ML estimates for materials that may not exist (not simulated directly).

## ordered GaAs0.75P0.25 (P-43m), As_Ga + Ga_As antisite pair, charge: 0
ML-r²SCAN+rVV10 results
energy required to interchange two atoms on nearby lattice sites: 2.9 eV

## film of Ru3Ca on Al2O3, interfacial oxygen 7 nm⁻²
ML-DFT (r2SCAN) results
remark: a learned potential made the glass
rigid work of separation: 2.4 J/m²